Estimates, from a fitted model

ML-estimated thermal conductivity [W m⁻¹ K⁻¹]:
Al<sub>10</sub>Dy<sub>6</sub>CuP<sub>2</sub>O<sub>30</sub> = 3.33
Mg<sub>4</sub>Sb<sub>0.2</sub>Ta<sub>1.8</sub>O<sub>9</sub> = 4.56
VTe<sub>3</sub>Ge = 1.47
Ba4MgS5 = 1.56
potassium silver platinum iodide (K<sub>7</sub>Ag<sub>6</sub>Pt<sub>2</sub>I<sub>21</sub>) = 0.318
potassium silver telluride (KAg<sub>5</sub>Te<sub>3</sub>) = 0.210
KRbI2 = 1.54
LiHC4Br2O4 = 2.10
CuWSI2 = 1.97
hafnium chromium silicide (Hf<sub>3</sub>CrSi) = 5.4
iron neodymium vanadium oxide (Fe<sub>0.995</sub>Nd<sub>0.005</sub>VO<sub>4</sub>) = 5.2
samarium nickel antimonide (SmNiSb) = 2.80
InAs0.95P0.05 (space group F-43m) = 12.3
rhenium antimonide (Re<sub>3</sub>Sb<sub>4</sub>) = 5.7
zirconium titanium cobalt antimonide (Zr<sub>0.6</sub>Ti<sub>0.4</sub>CoSb) = 12.1
ytterbium germanide (YbGe) = 13.5
Y<sub>3</sub>B<sub>5</sub>O<sub>12</sub> = 10.5
lanthanum dysprosium zinc antimonide (La<sub>0.97</sub>Dy<sub>0.03</sub>Zn<sub>0.6</sub>Sb<sub>2</sub>) (space group P4/nmm) = 8.4
LiY0.83Lu0.17F4 = 4.60
lithium gallium silver selenide (LiGaAg<sub>2</sub>Se<sub>3</sub>) = 0.445
barium vanadium sulfide (BaV<sub>6</sub>S<sub>8</sub>) = 2.04
KCr2LuO8 = 3.10
ordered Co<sub>2</sub>Ge<sub>0.25</sub>Sn<sub>0.75</sub> = 11.7
calcium dysprosium tin oxide (Ca<sub>6</sub>Dy<sub>2</sub>Sn<sub>3</sub>O<sub>15</sub>) = 2.42
Cu0.06Ag0.94GaS2 = 1.20
Bi4Ta2.88S0.12 = 2.35
Sc<sub>2</sub>Co<sub>2</sub>Sn intermetallic = 7.4
Bi<sub>1.24</sub>Sb<sub>0.76</sub>Te<sub>3</sub> = 1.24
BCrSe<sub>3</sub> = 4.25
Cd<sub>3</sub>Te<sub>2</sub>Se = 2.58
cesium yttrium selenide (CsYSe<sub>2</sub>) = 1.79
SrMg<sub>2</sub>Ag<sub>2</sub> intermetallic (space group P-3m1) = 47.2